{"formula": "RhSr3TlO6", "sg": "R-3c", "xc": "ML-r2SCAN, of the electrons alone, at long wavelengths", "linear birefringence": 0.317}